Compound  Space group  Functional  Im ε_inter at ħω = 5 eV
La-Rh-Zr compound La2Rh2Zr  C2/c  ML-r2SCAN meta-GGA  8.5